Q: What does ML-DFT-r2SCAN give for YCu5 on BP(110)?
A: The interface energy is 1.06 J/m².